Approximate values from a learned model for materials that may not exist

Within ML-HSE06, Cs3RbPb2Ge2 in P1 is found to have a predicted Eg of 1.18 eV.

FrSb(PO4)2 in P-3 was studied in ML-HSE06, where its predicted Eg equals 5.09 eV.

Within ML-HSE06, Rb2UBr6 in Fm-3m is found to have a predicted Eg of 3.03 eV.

K3Na(SeS)(CO3) in P3m1 was studied in ML-HSE06, where its predicted Eg equals 2.93 eV.

Within ML-HSE06, Ra4FeRu3O12 in R-3m is found to have a predicted Eg of 1.08 eV.

RbAuGa2SeS3 in P3m1 was studied in ML-HSE06, where its predicted Eg equals 1.67 eV.

K4La3BiO8 in R-3m was studied in ML-HSE06, where its predicted Eg equals 4.20 eV.

ZrSn7O16 in P2 was studied in ML-HSE06, where its predicted Eg equals 3.44 eV.